Q: What does ML-DD-r²SCANH with spin-orbit coupling give for HgCd3S4 (space group No. 31)?
A: The predicted energy gap is 2.03 eV.